crystal  symmetry  case  theory  result
intermetallic LaVCo  #74  -  ML-DFT (r2SCAN)  vl 3.9 km s⁻¹
CdHPO₃  #148  300 K  ML-DFT (r2SCAN)  κ-weighted median phonon relaxation time 11 ps
barium zinc antimonide Ba₃Zn₃Sb₂  #160  -  ML-r2SCAN+rVV10  formation enthalpy with spin-orbit coupling -0.7 eV per atom
thorium cobalt silicide ThCo₂Si₂  #139  -  ML-DFT (r2SCAN)  Im ε_inter at ħω = 1 eV 19